| Crystal | Space group | Theory | Cohesive energy [eV/atom] |
|---|---|---|---|
| Na2Sr6Ni | Fm-3m | ML-r²SCAN | 1.95 |